Rough figures, taken from calculations and perturbed at random

* HfO2 (Pca21), vacancy-mediated Zr_Hf (V_Hf partner), q = -4, polar orthorhombic: approximate r2SCAN (remark: The r2SCAN search in 96 sites also met a path whose top is at only about 2.3 eV) diffusion barrier (within the (0 1 0) plane) 2.95 eV
* Ge, diffusing B interstitials carrying total charge +1, diamond-cubic: approximate HSE06 kinetic barrier to long-range diffusion (in all three dimensions) 0.31 eV
* AlAs (F-43m), diffusing Ni interstitials [0], zinc-blende: approximate HSE06 hopping barrier for long-range diffusion (in all three dimensions) 0.37 eV
* Y2O3 (Ia-3), Zr migration by the interstitial mechanism, bixbyite, charge +4: approximate r2SCAN (remark: r2SCAN's barrier changed by -0.51 eV from the smaller supercell to the larger, so it may not be converged in the cell's size; In r2SCAN a form with the displaced host atom further from the guest, or the host further rearranged, lies up to 0.5 eV below the lowest compact form) long-range migration barrier (in all three dimensions) 1.85 eV
* SnO2 (P42/mnm), migration of interstitial zinc, rutile, charge +2: approximate r2SCAN (remark: The lowest form's or the saddle's largest moves, in the smaller cell and then in HSE06, add up to over 0.8 Å, so HSE06's value is less sure) migration barrier (along [0 0 1]) 0.07 eV
* BAs, Zn_i in charge state +2, zinc-blende: approximate r2SCAN migration enthalpy (in all three dimensions) 1.09 eV
* β-Ga2O3, N_O + V_O complex, q = -1: approximate HSE06 migration enthalpy (along [0 1 0]) 3.8 eV
* rock-salt TiN, Sn on the Ti site paired with a Ti vacancy: approximate r2SCAN migration energy (in all three dimensions) 3.88 eV
* α-quartz SiO2, Hf on interstitial sites in the +4 charge state: approximate r2SCAN (remark: r2SCAN's barrier changed by +0.37 eV from the smaller supercell to the larger, so it may not be converged in the cell's size) migration barrier (along [0 0 1]) 1.2 eV
* Y3Al5O12 (Ia-3d), mobile interstitial Au in the +1 charge state, garnet: approximate r2SCAN migration barrier (in all three dimensions) 0.57 eV
* TiO2 (I41/amd), vacancy-mediated La diffusion, anatase, on Ti's site, paired with a vacancy of Ti, charge -5: approximate HSE06 activation energy for migration (along [1 0 0]) 2.67 eV
* Si3N4 (P63/m), H interstitial in charge state -1, β-phase: approximate HSE06 migration enthalpy (along [0 0 1]) 1.18 eV